Properties predicted by machine learning for real and hypothetical materials (not first-principles results):

| Formula | Functional | Remark | Result |
|---|---|---|---|
| MgZnO (Mg fraction 0.25)/InGaN (In fraction 0.0625) on a (0001) GaN substrate | ML-HSE06 with spin–orbit coupling | this method failed a lab check | VBM of Mg$_{0.25}$Zn$_{0.75}$O relative to In$_{0.0625}$Ga$_{0.9375}$N -0.2 eV |
| InAs/AlAsSb (Sb fraction 0.5625) on a (110) InP substrate | ML-HSE06 with spin–orbit coupling | this method failed a lab check | VBM of InAs relative to AlAs$_{0.4375}$Sb$_{0.5625}$ 0.1 eV |
| InAlP (In fraction 0.5)/Al$_{0.25}$Ga$_{0.75}$As$_{0.375}$P$_{0.625}$ on a (001) GaAs substrate | ML-HSE06 with spin–orbit coupling | this method failed a lab check | VBM of In$_{0.5}$Al$_{0.5}$P relative to Al$_{0.25}$Ga$_{0.75}$As$_{0.375}$P$_{0.625}$ -0.5 eV |
| GaAs/In$_{0.5}$Al$_{0.3125}$Ga$_{0.1875}$P on a (001) In$_{0.25}$Al$_{0.75}$As substrate | ML-HSE06 with spin–orbit coupling | this method failed a lab check | VBM of GaAs relative to In$_{0.5}$Al$_{0.3125}$Ga$_{0.1875}$P 0.6 eV |
| AlGaN (Al fraction 0.875)/Mg$_{0.25}$Cd$_{0.0625}$Zn$_{0.6875}$O on a (0001) AlN substrate | ML-HSE06 with spin–orbit coupling | this method failed a lab check | VBM of Al$_{0.875}$Ga$_{0.125}$N relative to Mg$_{0.25}$Cd$_{0.0625}$Zn$_{0.6875}$O -0.7 eV |
| InAs0.9375Sb0.0625/Al0.5625Ga0.4375As0.125Sb0.875 on GaSb(001) | ML-HSE06 with spin–orbit coupling | this method failed a lab check | VBM of InAs$_{0.9375}$Sb$_{0.0625}$ relative to Al$_{0.5625}$Ga$_{0.4375}$As$_{0.125}$Sb$_{0.875}$ -0.2 eV |
| InGaAs (In fraction 0.3125)/ZnSe on a (110) GaAs substrate | ML-HSE06 with spin–orbit coupling | this method failed a lab check | VBM of In$_{0.3125}$Ga$_{0.6875}$As relative to ZnSe 1.1 eV |
| InGaAs (In fraction 0.6875)/GaAsSb (Sb fraction 0.9375) on a (001) In$_{0.0625}$Ga$_{0.9375}$As substrate | ML-HSE06 with spin–orbit coupling | this method failed a lab check | VBM of In$_{0.6875}$Ga$_{0.3125}$As relative to GaAs$_{0.0625}$Sb$_{0.9375}$ -0.8 eV |